Estimated by a model fitted to DFT

## 4H-SiC (P63mc), complex of an interstitial O atom and the Sb_Si substitutional defect at nearest-neighbour separation
ML-estimated HSE06 results
binding energy of the neutral pair: 0.11 eV

## monoclinic HfO2, 1NN complex of Be substituting for Hf with an extra Cu atom between lattice sites
estimated HSE06 results
neutral binding energy: 7.19 eV

## Hf0.5Zr0.5O2 in hafnia's polar orthorhombic form, with Hf and Zr in alternate (001) planes, In at a Zr site paired with Zr replacing an O atom
estimated HSE06 results
complex binding energy, In_Zr(-1) + Zr_O(-2) + e⁻ → In_Zr–Zr_O(-4): 0.64 eV

## alpha-quartz SiO2 (P3221), Se on the O sublattice with substitutional As on the Si site as its nearest neighbour
ML-HSE06 results
binding energy of the +1 complex: 1.01 eV

## SiGe, ordered as zinc blende (the real alloy is random), Ga_Si-Sc_Si complex
ML-estimated HSE06 results
binding energy when E_F lies at the conduction band's bottom: -0.31 eV

## rutile GeO2, nearest-neighbor pair of Zr at a Ge site and F at an O site
ML-estimated HSE06 results
neutral complex dissociation energy: 0.17 eV

## Si-I, complex of a Co atom at an interstitial site and an extra, interstitial N atom
estimated HSE06 results
charge-neutral pair binding energy: 1.79 eV

## β-Si3N4, H_i defect and a single Be atom replacing Si on neighbouring sites
ML-HSE06 results
equilibrium binding energy at mid-gap: 2.48 eV

## α-Al2O3 (R-3c), single Fe atom replacing Al and Ta at a site normally held by Al on neighbouring sites
ML-HSE06 results
neutral binding energy: 2.83 eV

## hexagonal La2O3, C on O's site next to N on O's site
estimated HSE06 results
binding energy of the neutral pair: 2.16 eV

## zinc-blende InP, As_In-Zn_In complex
ML-HSE06 results
binding energy (Fermi level at mid-gap): 0.54 eV

## monoclinic ZrO2, substitutional S on the O sublattice beside Be in place of one Zr atom
ML-HSE06 results
binding energy associated with Be_Zr(0) + S_O(+6) → Be_Zr–S_O(+6): 4.61 eV

## rhombohedral LaAlO3, nearest-neighbor pair of Lu at a La site and F replacing an O atom
ML-predicted HSE06 results
binding energy for F_O(+1) + Lu_La(+1) → F_O–Lu_La(+2): -0.07 eV